Properties predicted by machine learning for real and hypothetical materials (not calculations):

Calculations on orthorhombic CaP2O6 (calcium metaphosphate) (P21212, orthorhombic) with ML-r2SCAN yield a predicted direct band gap deformation potential ∂Eg,dir/∂ln V of -3.17 eV.